# Neural-network predictions for known or invented materials

Calculations on Bi and Mg on each other's sites in YbMg4CdBi4 [Amm2] (charge: 0) with ML-r²SCAN+rVV10 yield a total energy change on exchanging the positions of two nearby atoms of 2.3 eV. With ML-r2SCAN meta-GGA, we obtain for orthorhombic Fe12TiGe3 [Pmmm, No. 47] a plasma energy ħω_p of 3.8 eV.